Machine-learning estimates, not calculations

Crystal	Theory	Remark	Work of separation [J/m²]
Fm-3m Ir(111) on I4/mmm Pt2Si(101)	estimated r2SCAN+rVV10	-	3.42
cubic V3Sb(110) on a cubic MgTe2(110) substrate	estimated r2SCAN+rVV10	this method failed a lab check: work of separation	3.53
Fe(110)/Ta-terminated Ta2B(001)	estimated r2SCAN+rVV10	this method has passed no lab check, and failed one on pairs that react	5.15
tetragonal Ta2Se(001) on a CsCl-type TlCl(100) substrate	estimated r2SCAN+rVV10	this method failed a lab check: work of separation	0.25
cubic MgAu(100) on a cubic Li3Sb(100) substrate	estimated r2SCAN+rVV10	this method failed a lab check: work of separation	1.49
orthorhombic Mo2C(010) on a hexagonal Nb2AlC(0001) substrate	estimated r2SCAN+rVV10	-	5.16
hexagonal TaS2(0001) on a cubic Co2MnGa(110) substrate	estimated r2SCAN+rVV10	-	1.7
WC-type MoP(10-11) on a hexagonal NbAu2(10-10) substrate	estimated r2SCAN+rVV10	-	4.28
hexagonal WN(0001) on a tetragonal Ta5Si3(101) substrate	estimated r2SCAN+rVV10	-	6.21
Pb(111) on Ca-ended CaSnO3(010) (orthorhombic perovskite structure)	estimated r2SCAN+rVV10	this method failed a lab check: a work of adhesion's change between two substrates	0.53
fcc Pd(110) on a tetragonal CuGaS2(101) substrate	estimated r2SCAN+rVV10	this method failed a lab check: work of separation	2.16
hexagonal MoTe2(0001) on a cubic BAs(110) substrate	estimated r2SCAN+rVV10	-	0.3